Estimates for ideal, clean interfaces

cubic SrPd₂(110) on a double perovskite Ca₃WO₆(010) substrate | ML-predicted r2SCAN+rVV10 (remark: this method failed a lab check: work of separation) | work of separation 1.91 J/m²
Pm-3m Ti3AlC(100) on Fm-3m SrS(100) | ML-predicted r2SCAN+rVV10 (remark: this method failed a lab check: work of separation) | work of separation 1.29 J/m²
pyrochlore Bi₂Ir₂O₇(100) on a cubic MnSe(100) substrate | ML-predicted r2SCAN+rVV10 (remark: this method failed a lab check: work of separation) | work of separation 1.18 J/m²
hexagonal TiSe(101̄0) on a cubic SiC₂N₄(100) substrate | ML-predicted r2SCAN+rVV10 (remark: this method failed a lab check: work of separation) | work of separation 1.55 J/m²
tetragonal Ta₂Se(001) on a scheelite-type HfGeO₄(001) substrate | ML-predicted r2SCAN+rVV10 (remark: this method failed a lab check: work of separation) | work of separation 0.54 J/m²
Pnma Sr3SiO(100) on Pm-3m KMgH3(110) | ML-predicted r2SCAN+rVV10 | work of separation 0.58 J/m²
cubic Sc₃InN(110) on a cubic Ir₃Ge₇(110) substrate | ML-predicted r2SCAN+rVV10 | work of separation 2.98 J/m²
Fm-3m TiC(100) on Im-3m K(110) | ML-predicted r2SCAN+rVV10 | work of separation 0.79 J/m²
cubic Mg₂Sn(111) on a cubic GeTe(111) substrate | ML-predicted r2SCAN+rVV10 | work of separation 0.71 J/m²
rhombohedral AlF₃(101̄1) on a hexagonal Na₃P(101̄0) substrate | ML-predicted r2SCAN+rVV10 | work of separation 1.15 J/m²
Fd-3m LaRu2(111) on Pm-3m NbRh3(110) | ML-predicted r2SCAN+rVV10 | work of separation 3.48 J/m²
L12 NbIr₃(100) on a cubic SnF₃(100) substrate | ML-predicted r2SCAN+rVV10 (remark: this method failed a lab check: work of separation) | work of separation 2.04 J/m²
cubic MgPd(110) on a hexagonal Hf(101̄1) substrate | ML-predicted r2SCAN+rVV10 | work of separation 3.06 J/m²
tetragonal InGaAs₂(112) [zincblende (110)] on a cubic CsPbF₃(110) substrate | ML-predicted r2SCAN+rVV10 | work of separation 0.57 J/m²
tetragonal MnGa(001) on a fcc Ag(100) substrate | ML-predicted r2SCAN+rVV10 | work of separation 2.63 J/m²
tetragonal ZnGeP₂(110) on a pyrochlore Ca₂Nb₂O₇(110) substrate | ML-predicted r2SCAN+rVV10 | work of separation 0.75 J/m²
tetragonal ZrAl₃(001) on an orthorhombic Te₂SO₇(010) substrate | ML-predicted r2SCAN+rVV10 (remark: this method failed a lab check: work of separation) | work of separation 0.65 J/m²
tetragonal TaMoN(001) on a fcc Ni(111) substrate | ML-predicted r2SCAN+rVV10 | work of separation 2.63 J/m²
cubic ScPd₃(100) on an orthorhombic V₃B₄(110) substrate | ML-predicted r2SCAN+rVV10 | work of separation 3.57 J/m²
fcc Ni(111) on a tetragonal CuGaS₂(101) substrate | ML-predicted r2SCAN+rVV10 (remark: this method failed a lab check: work of separation) | work of separation 1.97 J/m²
cubic BP(110) on an orthorhombic Ag₃PS₄(100) substrate | ML-predicted r2SCAN+rVV10 | work of separation 0.66 J/m²
tetragonal Ti₂N(110) on a hexagonal Ta₂GaC(0001) substrate | ML-predicted r2SCAN+rVV10 | work of separation 4.1 J/m²
cubic Cu₃Au(100) on a tetragonal TaAs(001) substrate | ML-predicted r2SCAN+rVV10 | work of separation 3.84 J/m²
tetragonal Ta₅Si₃(211) on a fcc Th(100) substrate | ML-predicted r2SCAN+rVV10 | work of separation 3.13 J/m²